Estimates for ideal, clean interfaces

ML-r2SCAN+rVV10 gives Ba2MgWO6(100)/CsAu(110) an ideal work of separation (W_sep) of 0.73 J m⁻². ML-r2SCAN+rVV10 predicts that P63/mcm Zr5Al3C(10-10) on Pm-3m TlBr(110) (remark: this method failed a lab check: work of separation) has an ideal work of separation (W_sep) of 0.91 J m⁻². ML-r2SCAN+rVV10 gives Co2FeSi(110)/CuInSe2(110) (remark: this method failed a lab check: work of separation) an ideal work of separation (W_sep) of 1.97 J m⁻². ML-r2SCAN+rVV10 predicts that Pt2Si(112)/CeO2(111) (remark: this method failed a lab check: work of separation) has an ideal work of separation (W_sep) of 1.28 J m⁻². ML-r2SCAN+rVV10 gives Mo2C(101) covered by Rh(111) (remark: this method has passed no lab check, and failed one on pairs that react) a separation work of 4.53 J m⁻². ML-r2SCAN+rVV10 predicts that CdZnTe2(100) [zincblende (110)]/ZnAl2O4(100) has an ideal work of separation (W_sep) of 0.91 J m⁻². ML-r2SCAN+rVV10 gives Nb3S4(11-20)/HfB2(11-20) an ideal work of separation (W_sep) of 2.04 J m⁻². ML-r2SCAN+rVV10 gives PtCoO2(0001)/bcc W(111) an ideal work of separation (W_sep) of 6.55 J m⁻². ML-r2SCAN+rVV10 gives ZrSiSe(001)/rhombohedral Al2O3(11-23) (remark: this method failed a lab check: work of separation) an ideal work of separation (W_sep) of 0.59 J m⁻². ML-r2SCAN+rVV10 gives Fm-3m Ir(100) on P-3m1 AgScSe2(10-12) (remark: this method failed a lab check: work of separation) an ideal work of separation (W_sep) of 2.35 J m⁻². ML-r2SCAN+rVV10 gives Ni3Si(110)/W2C(010) an ideal work of separation (W_sep) of 5.44 J m⁻². ML-r2SCAN+rVV10 predicts that Zr(10-10)/Rb2PtC2(10-10) (remark: this method failed a lab check: work of separation) has an ideal work of separation (W_sep) of 0.91 J m⁻². ML-r2SCAN+rVV10 predicts that Si-terminated CoSi(111) covered by Ir(111) (remark: this method has passed no lab check, and failed one on pairs that react) has a separation work of 4.1 J m⁻². ML-r2SCAN+rVV10 predicts that Pm-3m YZn(110) on Cmcm Pd3Te2(010) has an ideal work of separation (W_sep) of 2.77 J m⁻². ML-r2SCAN+rVV10 gives TiSe2(0001)/MgPSe3(0001) (remark: this method failed a lab check: work of separation) an ideal work of separation (W_sep) of 0.3 J m⁻². ML-r2SCAN+rVV10 predicts that NiSi2(111)/HfRu(100) has an ideal work of separation (W_sep) of 4.63 J m⁻². ML-r2SCAN+rVV10 predicts that hexagonal La(0001)/cubic ZnS(100) (remark: this method failed a lab check: work of separation) has an ideal work of separation (W_sep) of 2.34 J m⁻². ML-r2SCAN+rVV10 gives NdHg(111)/Pd2Si(11-21) an ideal work of separation (W_sep) of 2.51 J m⁻². ML-r2SCAN+rVV10 predicts that Ta2N(0001)/CaMg2Bi2(0001) (remark: this method failed a lab check: work of separation) has an ideal work of separation (W_sep) of 2 J m⁻². ML-r2SCAN+rVV10 predicts that Ti-terminated Ti3AlC2(0001) covered by Re(0001) (remark: this method has passed no lab check, and failed one on pairs that react) has a separation work of 5.17 J m⁻². ML-r2SCAN+rVV10 gives P213 ZrOS(110) on P213 RuSi(110) an ideal work of separation (W_sep) of 1.37 J m⁻². ML-r2SCAN+rVV10 gives B(10-11)/MgTiO3(0001) an ideal work of separation (W_sep) of 2.68 J m⁻². ML-r2SCAN+rVV10 gives YAg(100)/GaPO4(10-10) (remark: this method failed a lab check: work of separation) an ideal work of separation (W_sep) of 2.56 J m⁻². ML-r2SCAN+rVV10 gives I4/mcm Mo2B(211) on Im-3m V(100) an ideal work of separation (W_sep) of 4.95 J m⁻².